Rough figures, taken from calculations and perturbed at random

| Compound | Symmetry | Case | Functional | Remark | Result |
|---|---|---|---|---|---|
| 2H-tungsten(IV) selenide | - | Nb–N complex (Nb<sub>W</sub>–N<sub>Se</sub>) | approximate hybrid DFT (HSE06) | - | transition level ε(−1/0) measured from the VBM 0.32 eV |
| cuprite (dicopper oxide) | - | N–Cl complex (N<sub>O</sub>–Cl<sub>O</sub>) | approximate hybrid DFT (HSE06) | Cl_O–N_O(-1) has rearranged away from the named sites; Cl_O–N_O can rearrange into a lower defect | transition level ε(−1/0) measured from the VBM 1.77 eV |
| zinc telluride | - | N–N complex (N<sub>Te</sub>–N<sub>Te</sub>) | approximate hybrid DFT (HSE06) | the host may rearrange around N_Te–N_Te(+2) | transition level ε(−2/+2) measured from the VBM 0.73 eV |
| alpha-aluminium oxide | - | Zn–Ti complex (Zn<sub>Al</sub>–Ti<sub>Al</sub>) | approximate hybrid DFT (HSE06) | - | transition level ε(−1/0) measured from the VBM 4.85 eV |
| magnesia | - | Na–N complex (Na<sub>Mg</sub>–N<sub>O</sub>) | approximate hybrid DFT (HSE06) | - | transition level ε(0/+3) measured from the VBM 0.82 eV |
| alpha-quartz SiO2 | P3221 | C on O's site | approximate hybrid DFT (HSE06) | - | transition level ε(−1/0) measured from the VBM 5.73 eV |
| β-trisilicon tetranitride | - | vacancy–O complex (V<sub>N</sub>–O<sub>N</sub>) | approximate hybrid DFT (HSE06) | - | transition level ε(−1/0) measured from the VBM 4.74 eV |
| hafnium zirconate | #7 | Sr–F complex (Sr<sub>Hf</sub>–F<sub>O</sub>), compositionally ordered alloy | approximate hybrid DFT (HSE06) | - | transition level ε(−3/−1) measured from the VBM 5.53 eV |
| monoclinic zirconium oxide | #14 | Si–La complex (Si<sub>Zr</sub>–La<sub>Zr</sub>) | approximate hybrid DFT (HSE06) | the host may rearrange around La_Zr–Si_Zr(+1) | transition level ε(0/+1) measured from the VBM 0.89 eV |
| 2H-tungsten disulphide | #194 | vacancy–Ta complex (V<sub>W</sub>–Ta<sub>W</sub>) | approximate hybrid DFT (HSE06) | Ta_W–v_W(-3) may not be converged | transition level ε(−3/−2) measured from the VBM 0.99 eV |
| aluminium nitride | - | vacancy–Ga complex (V<sub>N</sub>–Ga<sub>Al</sub>) | approximate hybrid DFT (HSE06) | - | transition level ε(−1/0) measured from the VBM 5 eV |
| 4H-carborundum | - | Cl–B complex (Cl<sub>C</sub>–B<sub>Si</sub>) | approximate hybrid DFT (HSE06) | - | transition level ε(0/+1) measured from the VBM 2.64 eV |
| elemental silicon | - | N–C complex (N<sub>i</sub>–C<sub>Si</sub>) | approximate hybrid DFT (HSE06) | - | transition level ε(−1/0) measured from the VBM 0.79 eV |
| h-BN | P63/mmc | Al on B's site next to a vacancy of N | approximate hybrid DFT (HSE06) | - | transition level ε(0/+1) measured from the VBM 2.42 eV |
| monoclinic gallia | - | Li–F complex (Li<sub>Ga</sub>–F<sub>O</sub>) | approximate hybrid DFT (HSE06) | - | transition level ε(−1/0) measured from the VBM 1.35 eV |
| hafnon (hafnium orthosilicate) | - | Si–La complex (Si<sub>Hf</sub>–La<sub>Hf</sub>) | approximate hybrid DFT (HSE06) | - | transition level ε(−1/0) measured from the VBM 1.29 eV |
| zinc blende GeSi | #216 | P–P complex (P<sub>Si</sub>–P<sub>Ge</sub>), compositionally ordered alloy | approximate hybrid DFT (HSE06) | P_Ge–P_Si(+2) can rearrange into a lower defect; P_Ge–P_Si can rearrange into a lower defect | transition level ε(+1/+2) measured from the VBM 0.48 eV |
| o-hafnium dioxide | #29 | Y–La complex (Y<sub>Hf</sub>–La<sub>Hf</sub>) | approximate hybrid DFT (HSE06) | the host may rearrange around La_Hf–Y_Hf(+2); the host may rearrange around La_Hf–Y_Hf(+1) | transition level ε(+1/+2) measured from the VBM 0.07 eV |
| tetragonal SrTiO3 | I4/mcm | Al on Ti's site next to a vacancy of Sr | approximate hybrid DFT (HSE06) | sensitive to the host's soft mode; the perfect host can distort, which the reference lacks; the host may rearrange around Al_Ti–v_Sr(0) | transition level ε(−3/0) measured from the VBM 0.76 eV |
| gallium(III) nitride | - | Ga–In complex (Ga<sub>i</sub>–In<sub>Ga</sub>) | approximate hybrid DFT (HSE06) | the host may rearrange around In_Ga–Ga_i(-1) | transition level ε(−1/+1) measured from the VBM 2.75 eV |
| gallium(III) arsenide | - | Si–Ga complex (Si<sub>As</sub>–Ga<sub>As</sub>) | approximate hybrid DFT (HSE06) | - | transition level ε(−3/−2) measured from the VBM 0.89 eV |
| c-indium sesquioxide | - | S replacing O (S<sub>O</sub>) | approximate hybrid DFT (HSE06) | the host may rearrange around S_O(+4); S_O(+4) may not be converged | transition level ε(+2/+4) measured from the VBM 0.53 eV |
| zinc(II) oxide | - | S–Li complex (S<sub>O</sub>–Li<sub>Zn</sub>) | approximate hybrid DFT (HSE06) | Li_Zn–S_O(+3) has rearranged away from the named sites; Li_Zn–S_O(+3) may not be converged | transition level ε(+1/+3) measured from the VBM 0.48 eV |
| 2H-molybdenum(IV) sulfide | #194 | F–Cl complex (F<sub>S</sub>–Cl<sub>S</sub>) | approximate hybrid DFT (HSE06) | - | transition level ε(0/+1) measured from the VBM 0.72 eV |